ML-r²SCAN+rVV10 predicts that Sc(0001)/fluorite-type CoSi₂(111) (remark: this method failed a lab check) has a W_sep of 4.20 J m-2. an ML model of a learned potential predicts that amorphous Sc47Ti33Si20 oxide has a mass density (ρ) of 3.67 g/cm3. ML-r²SCAN+rVV10 gives melt-quenched amorphous As-S-Se (36 at.% S and 24 at.% Se, balance As) (remark: a learned potential made the glass) a mass density (ρ) of 3.65 g/cm3. ML-r²SCAN+rVV10 gives the (001) surface of CsOH·3H2O (P21/c) a surface energy σ of 0.29 J m-2. ML-DFT (PBEsol) gives Sr3VSbO6 (R-3c) an E_f of -2.47 eV/atom. an ML model of an optimally tuned hybrid with spin-orbit coupling gives barium bismuth fluoride (BaBiF₅) (Pbcm) an estimated E_gap of 8.36 eV. ML-r²SCAN+rVV10 gives C₁₈H₂₀N₂ (P2₁/c) an estimated E_gap of 3.15 eV. ML-DFT (r2SCAN) predicts that a (130) slab of barium hafnium selenide (BaHfSe₃) (Cmcm) has a H adsorption energy (r2SCAN) of 0.91 eV. ML-DFT (r2SCAN) gives the La-Y-Ti-Pd compound LaYTi₁₀Pd₂ (I4/mmm) a shear modulus of 39.7 GPa. ML-DFT (r2SCAN) predicts that Ag₂Li₄PoTe₂(0001) surface (P3̄m1) has an IP of 4.10 eV. ML-DFT (r2SCAN) gives Na3Sc3InSi4AgS16 (Pm) a B0 of 36.3 GPa. an ML model of a learned potential gives amorphous Si53La26Al21 oxide a mass density (ρ) of 3.52 g/cm3.